Estimates for ideal, clean interfaces

compound  theory  remark  result
LiI(110) (Fm-3m) on ZrCoBi(110) (F-43m)  ML-estimated r2SCAN+rVV10  -  work of interfacial separation 1.16 J m⁻²
YPt<sub>3</sub>(100) (Pm-3m) on InSe(0001) (R3m)  ML-estimated r2SCAN+rVV10  this method failed a lab check: work of separation  work of interfacial separation 1.08 J m⁻²
YB<sub>2</sub>(10-11) (P6/mmm) on BaSiF<sub>6</sub>(10-10) (R-3m)  ML-estimated r2SCAN+rVV10  this method failed a lab check: work of separation  work of interfacial separation 0.77 J m⁻²
P6/mmm AlB2(0001) on P63/mmc Tl(0001)  ML-estimated r2SCAN+rVV10  -  work of interfacial separation 1.09 J m⁻²
Bi(0001) (R-3m) on Zr<sub>2</sub>Ni(110) (I4/mcm)  ML-estimated r2SCAN+rVV10  -  work of interfacial separation 2.25 J m⁻²
DyH<sub>2</sub>(110) (Fm-3m) on Sc<sub>3</sub>InN(110) (Pm-3m)  ML-estimated r2SCAN+rVV10  -  work of interfacial separation 1.66 J m⁻²
RuS<sub>2</sub>(100) (Pa-3) on NaBr(110) (Fm-3m)  ML-estimated r2SCAN+rVV10  -  work of interfacial separation 0.49 J m⁻²
YB<sub>2</sub>(11-20) (P6/mmm) on SrO(100) (Fm-3m)  ML-estimated r2SCAN+rVV10  this method failed a lab check: work of separation  work of interfacial separation 1.11 J m⁻²
Hf<sub>3</sub>Ge(100) (P4<sub>2</sub>/n) on Li(100) (Im-3m)  ML-estimated r2SCAN+rVV10  -  work of interfacial separation 1.9 J m⁻²
TaP(001) (I4<sub>1</sub>md) on IrSi(101) (Pnma)  ML-estimated r2SCAN+rVV10  -  work of interfacial separation 4.71 J m⁻²
K(110) on MoB(112) (α-MoB structure)  ML-estimated r2SCAN+rVV10  this method has passed no lab check, and failed one on pairs that react  work of separation (WoS) 1.24 J m⁻²
Yb(110) (Fm-3m) on YPt<sub>2</sub>(111) (Fd-3m)  ML-estimated r2SCAN+rVV10  -  work of interfacial separation 2.72 J m⁻²
YF<sub>3</sub>(010) (Pnma) on BaZrO<sub>3</sub>(100) (Pm-3m)  ML-estimated r2SCAN+rVV10  -  work of interfacial separation 0.65 J m⁻²
Zr<sub>3</sub>AlN(001) (Cmcm) on PtCoO<sub>2</sub>(0001) (R-3m)  ML-estimated r2SCAN+rVV10  -  work of interfacial separation 6.22 J m⁻²
B<sub>6</sub>As(0001) (R-3m) on CaNb<sub>2</sub>O<sub>6</sub>(010) (Pbcn)  ML-estimated r2SCAN+rVV10  -  work of interfacial separation 2.57 J m⁻²
La<sub>2</sub>BiO<sub>2</sub>(101) (I4/mmm) on Pd(100) (Fm-3m)  ML-estimated r2SCAN+rVV10  -  work of interfacial separation 2.32 J m⁻²